orthorhombic YF₃ (010)/cubic C (110) junction, lattice match 3 by ML-r²SCAN+rVV10 => interface dipole potential step ΔV 0.05 eV
orthorhombic GeAsSe (001)/tetragonal TeO₂ (101) junction by ML-r²SCAN+rVV10 => interface dipole potential step ΔV -0.16 eV
cubic CaSe (100)/cubic CsF (100) junction by ML-r²SCAN+rVV10 => interface dipole potential step ΔV 2.75 eV
I4/mmm NbGa3(001) on R-3m CuInO2(11-20) by ML-r²SCAN+rVV10 => interface dipole potential step ΔV 0.52 eV
tetragonal BaO₂ (001)/anti-Ruddlesden-Popper Ca₄P₂O (110) junction by ML-r²SCAN+rVV10 => interface dipole potential step ΔV 0.20 eV
α-SrTa₂O₆ (001)/cubic CuCl (111)A junction by ML-r²SCAN+rVV10 => interface dipole potential step ΔV -1.02 eV
SnSe (010) (Cmcm)/cubic Ar (111) junction by ML-r²SCAN+rVV10 => interface dipole potential step ΔV 0.14 eV
cubic C (110)/chalcopyrite AgAlTe₂ (110) junction by ML-r²SCAN+rVV10 => interface dipole potential step ΔV 1.03 eV
cubic AlAs (110)/cubic K₂O (111) junction by ML-r²SCAN+rVV10 => interface dipole potential step ΔV 2.21 eV
rhombohedral CaPdF₆ (112̄0)/wurtzite-stannite Cu₂ZnSiS₄ (010) junction, lattice match 2 by ML-r²SCAN+rVV10 => interface dipole potential step ΔV 1.56 eV
P41212 TeO2(101) on I4/mmm Ca4As2O(001) by ML-r²SCAN+rVV10 => interface dipole potential step ΔV 0.50 eV
F-43m ZnSe(110) on P42/m PdS(110) by ML-r²SCAN+rVV10 => interface dipole potential step ΔV -0.38 eV
spinel Ag₂MoO₄ (111)/cubic KCl (100) junction by ML-r²SCAN+rVV10 => interface dipole potential step ΔV 1.15 eV
InSe (0001) (P6₃/mmc)/tetragonal Bi₂O₂Se (112) junction by ML-r²SCAN+rVV10 => interface dipole potential step ΔV 0.04 eV
monoclinic CuAl (101̄)/cubic CdS (110) junction by ML-r²SCAN+rVV10 => interface dipole potential step ΔV -0.22 eV
cubic InP (110)/BaCuAs (101̄0) (P6₃/mmc) junction by ML-r²SCAN+rVV10 => interface dipole potential step ΔV 1.02 eV